## (001) Ti$_6$Be$_2$AlRe$_6$Ni$_3$ surface (P$\bar{4}$2m)
ML-RPBE results
chlorine adsorption energy calculated with the RPBE functional: -2.00 eV

## Y$_2$GeTe$_4$ (C2/m), at T = 300 K
ML-r²SCAN+rVV10 results
κ$_L$ (isotopically pure): 0.86 W/(m·K)

## LaVAl$_2$ (P$\bar{1}$)
ML-PBEsol + spin-orbit coupling results
intrinsic resistivity at 300 K: 164 uOhm cm

## 1L-MoS$_2$ on a NiTe$_2$ electrode
ML-r²SCAN+rVV10 with HSE06 band edges results
remark: this method failed a lab check
n-type Schottky barrier height: 0.54 eV

## Mn$_8$Mo$_2$IrW (F$\bar{4}$3m)
ML-r2SCAN results
bulk modulus B$_0$: 152 GPa

## HfW deposited on Al$_2$O$_3$
ML-r2SCAN results
remark: a learned potential made the glass; this method failed a lab check
effective work function (EWF): 3.70 eV

## Cs$_3$Eu$_2$TlV$_2$Mo$_2$O$_{16}$ (P$\bar{1}$)
ML-r2SCAN results
bulk modulus B$_0$: 32.6 GPa

## ZnCdSe (56.25% Zn)/CdMgS (6.25% Cd) heterostructure (substrate: GaAs(110))
ML-HSE06 + spin-orbit coupling results
remark: this method failed a lab check
conduction-band offset (second layer minus the first layer): 0.87 eV

## amorphous Mo51Al31Ge18 oxide
ML-r²SCAN+rVV10 results
remark: a learned potential made the glass
E$_{form}$: -2.43 eV atom⁻¹

## Cu$_2$V$_2$S$_7$ (C2/c), neutral vanadium monovacancy (v$_\text{V}$), at the V-rich extreme
ML-r2SCAN results
defect formation enthalpy ΔH$_f$: 4.92 eV

## Gd$_3$YAl$_2$O$_9$ (Cmc2$_1$)
ML-r2SCAN results
average electron effective mass: 8.2 m_e

## silver containing dissolved gallium at 600 kelvin
ML-r2SCAN results
free energy change per solute atom on segregation from the bulk to grain boundaries: -0.19 eV

## a-Si-K (13 at.% K, balance Si)
ML-r²SCAN+rVV10 results
remark: a learned potential made the glass
Young's modulus: 65 GPa

## InGaP (25% In)/Hg$_{0.25}$Zn$_{0.375}$Mg$_{0.375}$S heterostructure (substrate: InP(001))
ML-HSE06 + spin-orbit coupling results
remark: this method failed a lab check
valence-band offset (first layer minus the second layer): 1.03 eV

## Fm$\bar{3}$m Au(110) on top of Cmce BaSiN$_2$(010)
ML-r²SCAN+rVV10 with HSE06 band edges results
remark: this method failed a lab check
n-type Schottky barrier height: 3.70 eV

## NiMg2Ge2 (I4/mmm)
ML-PBEsol results
intrinsic resistivity at 300 K: 20.9 uOhm cm